Machine-learning estimates, not calculations

According to ML-predicted r2SCAN+rVV10, Fm-3m Pt(110) on Fm-3m YSb(100) has a work of separation of 3 J/m².